Surrogate-model predictions

1. MnGa (001) grown on LiPd (0001): estimated r2SCAN+rVV10 separation work 3.5 J/m²
2. titanium diantimonide (110) grown on NbIr (101): estimated r2SCAN+rVV10 separation work 3 J/m²
3. Pbcn AlTaO4(010) on Pnma Ca2Ge(001): estimated r2SCAN+rVV10 separation work 1.3 J/m²
4. Cmce P(010) on F-43m InSb(110): estimated r2SCAN+rVV10 separation work 0.2 J/m²
5. Ag(001) on O-ended PdCoO2(0001) (delafossite structure): estimated r2SCAN+rVV10 (remark: this method has passed no lab check, and failed one on pairs that react) ideal work of separation (W_sep) 2.6 J/m²
6. indium (001) grown on gallium phosphide (100): estimated r2SCAN+rVV10 (remark: this method failed a lab check: work of separation) separation work 1.4 J/m²
7. Pm-3m YPd3(110) on R-3m NaInSe2(11-20): estimated r2SCAN+rVV10 (remark: this method failed a lab check: work of separation) separation work 1.9 J/m²
8. SrSn (010) grown on titanium (10-11): estimated r2SCAN+rVV10 separation work 1.5 J/m²
9. R-3m PtCoO2(11-20) on Pm-3m LaSn3(111): estimated r2SCAN+rVV10 separation work 2.4 J/m²
10. calcium (001)/lithium tantalate (11−20): estimated r2SCAN+rVV10 (remark: this method failed a lab check: a work of adhesion's change between two substrates) ideal work of separation (W_sep) 1.6 J/m²
11. YbHg (111) grown on Ir3Ge7 (110): estimated r2SCAN+rVV10 separation work 2.2 J/m²
12. La(111) on NbB(111) (CrB structure): estimated r2SCAN+rVV10 (remark: this method has passed no lab check, and failed one on pairs that react) ideal work of separation (W_sep) 3 J/m²
13. V3B4 (001) grown on tungsten diboride (10-12): estimated r2SCAN+rVV10 separation work 4.9 J/m²
14. rhenium (0001)/Nb-terminated Nb2AlC (0001): estimated r2SCAN+rVV10 (remark: this method has passed no lab check, and failed one on pairs that react) ideal work of separation (W_sep) 5.5 J/m²
15. ScPt3 (111) grown on terbium (0001): estimated r2SCAN+rVV10 separation work 4 J/m²
16. niobium ditelluride (20-1) grown on Zr3AlN (021): estimated r2SCAN+rVV10 separation work 1.8 J/m²
17. tantalum (110) grown on strontium orthovanadate (0001): estimated r2SCAN+rVV10 (remark: this method failed a lab check: work of separation) separation work 1.2 J/m²
18. lanthanum phosphide (100) grown on SrCaGe (100): estimated r2SCAN+rVV10 separation work 0.8 J/m²
19. copper (111) grown on PrHg (110): estimated r2SCAN+rVV10 separation work 2.4 J/m²
20. cuprous oxide (111) grown on MgMoN2 (10-10): estimated r2SCAN+rVV10 separation work 1.6 J/m²
21. palladium monosilicide (101) grown on potassium tetrachloropalladate(II) (100): estimated r2SCAN+rVV10 (remark: this method failed a lab check: work of separation) separation work 0.4 J/m²
22. PdGa (100) grown on Zr3Al3C5 (0001): estimated r2SCAN+rVV10 separation work 2.5 J/m²
23. molybdenum disilicide (101) grown on barium orthostannate (001): estimated r2SCAN+rVV10 (remark: this method failed a lab check: work of separation) separation work 1.3 J/m²
24. P42/mnm IrO2(100) on I-42d CuGaSe2(110): estimated r2SCAN+rVV10 (remark: this method failed a lab check: work of separation) separation work 1.4 J/m²